Within ML-r²SCAN, OsHo$_2$B$_6$ (Pbam, #55) is found to have a shear modulus μ of 204 GPa. SnTiCo$_2$ (P4/mmm, #123) was studied in ML-r²SCAN, where its shear modulus μ equals 87 GPa. Within ML-PBEsol, Zr$_8$Y$_2$As$_9$N$_3$ (P2/m, #10) is found to have a shear modulus μ of 58 GPa. NaCoGa6 (P4/mmm) was studied in ML-r²SCAN, where its shear modulus μ equals 30.5 GPa. Hg$_2$MnMgTe$_2$O$_2$ (Pbam, #55) was studied in ML-r2SCAN+D3, where its shear modulus μ equals 15.8 GPa. Within ML-r²SCAN, Sn$_3$Ga$_2$Ba$_{10}$Ge$_{14}$ (Pm, #6) is found to have a shear modulus μ of 26.0 GPa. Within ML-r²SCAN, SnAu$_6$Sr$_2$ (Fm$\bar{3}$m, #225) is found to have a shear modulus μ of 12.3 GPa. Pd$_4$LaB (P6/mmm, #191) was studied in ML-r²SCAN, where its shear modulus μ equals 54 GPa. CrHfSi (P4/nmm, #129) was studied in ML-r²SCAN, where its shear modulus μ equals 89 GPa. Pt$_4$Pd$_{28}$Ni$_3$Cu$_{21}$Ti$_8$ (P$\bar{3}$, #147) was studied in ML-r²SCAN, where its shear modulus μ equals 63 GPa. Within ML-r²SCAN, Ag$_3$LiO$_2$ (Ibam, #72) is found to have a shear modulus μ of 18.8 GPa. Within ML-r²SCAN, RuGaO$_4$ (P2$_1$/c, #14) is found to have a shear modulus μ of 100 GPa.